Estimates, from a fitted model

# ML-estimated Knoop hardness [GPa]; ML-estimated highest zone-center phonon frequency [meV]; ML-estimated melting point [K]
MgTi4Al4O15: 10.9 110 1800
Tc4TeO17: 2.67 130 590
Ta21VSiW3Au: 8.5 38 2400
PrO6: 2.73 150 670
LaNbV: 2.38 32 1300
LaFeC (P4/nmm): 7.7 85 1600
F2NSb: 1.38 130 480
Ho5Hf2: 0.94 16 1700
Cu3S2 (P-421m): 1.06 43 1100